Machine-learning estimates, not calculations

## P63/mmc PtSn(10-11) on Pnma SrGd2O4(100)
ML-predicted r²SCAN+rVV10 results
remark: this method failed a lab check: work of separation
W$_{sep}$: 1.06 J/m2

## Rh(111)/N-terminated Ti$_3$AlN(001) (antiperovskite type) interface
ML-predicted r²SCAN+rVV10 results
remark: this method has passed no lab check, and failed one on pairs that react
W$_{sep}$: 4.5 J/m2

## tetragonal copper zinc germanium sulfide (001) grown on orthorhombic zinc silicon nitride (010)
ML-predicted r²SCAN+rVV10 results
W$_{sep}$: 1.41 J/m2

## cubic LiF(100) on cubic NaF(100)
ML-predicted r²SCAN+rVV10 results
W$_{sep}$: 0.27 J/m2

## tetragonal Ca$_4$As$_2$O(001) on rhombohedral CuInO$_2$(01$\bar{1}$2)
ML-predicted r²SCAN+rVV10 results
W$_{sep}$: 1.09 J/m2

## cubic Ir(111) on monoclinic ZnSiO$_3$(100)
ML-predicted r²SCAN+rVV10 results
remark: this method failed a lab check: work of separation
W$_{sep}$: 1.37 J/m2

## cubic NbN(100) on rhombohedral CaCN$_2$(01$\bar{1}$2)
ML-predicted r²SCAN+rVV10 results
remark: this method failed a lab check: work of separation
W$_{sep}$: 0.97 J/m2

## NiAl(110)/VSi$_2$(0001) (C40 type) interface
ML-predicted r²SCAN+rVV10 results
remark: this method has passed no lab check, and failed one on pairs that react
W$_{sep}$: 3.3 J/m2

## orthorhombic Ga(111) on cubic Au(110)
ML-predicted r²SCAN+rVV10 results
W$_{sep}$: 2.2 J/m2

## Fm-3m Co(100) on P63/mmc BN(0001)
ML-predicted r²SCAN+rVV10 results
remark: this method failed a lab check: work of separation
W$_{sep}$: 0.39 J/m2

## I41/a BaMoO4(001) on Fm-3m Rb2S(110)
ML-predicted r²SCAN+rVV10 results
W$_{sep}$: 0.42 J/m2

## tetragonal Bi$_2$OS$_2$(001) on hexagonal Al$_5$C$_3$N(0001)
ML-predicted r²SCAN+rVV10 results
W$_{sep}$: 0.53 J/m2